We used a machine-learned model to estimate what the named method would give for every value below; these are not calculations or measurements. Some random noise has been added.

Going by surrogate HSE06, the defect-pair binding energy (all species neutral, positive for attraction) for the nearest-neighbour pair of one vanadium atom in an interstitial position and F substituting for Si in SiGe, ordered as zinc blende (the real alloy is random) should be about 1.88 eV.
For an interstitial B atom paired with substitutional Cl on the Si site at nearest-neighbour distance in silicon, the surrogate HSE06 neutral-pair binding energy is 3.95 eV.
Applied to an extra O atom between lattice sites next to the Br_Ge substitutional defect in SiGe, ordered as zinc blende (the real alloy is random), surrogate HSE06 gives the defect-pair binding energy (all species neutral, positive for attraction) as about 2.55 eV.
With exchange and correlation described by surrogate HSE06, the binding energy (energy released when two neutral defects form a neutral pair) for Si (Fd-3m) containing substitutional Zr on the Si site and Zr on the Si sublattice as nearest neighbours is about 2.4 eV.
Estimated neutral complex binding energy for the nearest-neighbour configuration of a single vanadium atom replacing Ge and one Re atom in place of a host Ge atom in SiGe, ordered as zinc blende (the real alloy is random) (surrogate HSE06): about 1.3 eV.
The surrogate HSE06 data give the pair stabilization energy (energy saved by combining two neutral defects into a neutral complex) for one Ru atom in an interstitial position adjacent to C on the Si sublattice in SiGe (F-43m) as -0.14 eV.
Checked the surrogate HSE06 incremental interstitial binding energy for a single Mo interstitial trapped by a vacancy decorated with three Be on adjacent substitutional sites in Si (Fd-3m) (remark: all defects neutral) and got 2.4 eV.
Property: neutral complex binding energy; system: the P_Ge substitutional defect and a single Se atom replacing Si on neighbouring sites in SiGe; surrogate HSE06 value: 1.3 eV.
The surrogate HSE06 data give the total neutral-cluster binding energy for the vacancy-centred Te2Al2V cluster in Ge as 5.2 eV.
In the surrogate HSE06 description of the 1NN complex of a single In atom replacing Ge with La on the Si sublattice in SiGe, ordered as zinc blende (the real alloy is random), the pair dissociation energy (energy needed to split the neutral pair into isolated neutral defects) is 0.57 eV.
Modelling Si with Li occupying one Si site sitting right next to Be on the Si sublattice with surrogate HSE06, one finds that the association energy (energy released on pairing, with all species neutral) is about 1.5 eV.
Surrogate HSE06 interstitial-to-cluster binding energy for an extra Fe atom between lattice sites bound to the dopant-decorated vacancy Zn4V in silicon (remark: all defects neutral): 2.3 eV.
Q: What is the surrogate HSE06 binding energy (energy released when two neutral defects form a neutral pair) for Pt at an interstitial site with an extra Ti atom between lattice sites as its nearest neighbour in germanium? A: 1.1 eV.
For the pair dissociation energy (energy needed to split the neutral pair into isolated neutral defects) of the Re_Si substitutional defect and one Li atom in an interstitial position in adjacent positions in the SiGe (F-43m) lattice, surrogate HSE06 yields 1.1 eV.
The predicted overall binding energy for a cluster of one P and one Al substituted next to a vacancy in Si (Fd-3m) (remark: all defects neutral), using surrogate HSE06, is 3.26 eV.
The interstitial binding energy (relative to the existing neutral cluster and a distant neutral interstitial, positive if bound) for Hf at an interstitial site attached to a monovacancy with one P substituted in its first shell in Ge (Fd-3m), according to surrogate HSE06, is about 3.4 eV.
Surrogate HSE06 binding energy (neutral pair relative to its separate neutral parts, positive if bound) for a single F atom replacing Si in the first coordination shell of substitutional Se on the Si site in Si (Fd-3m): about 2.5 eV.
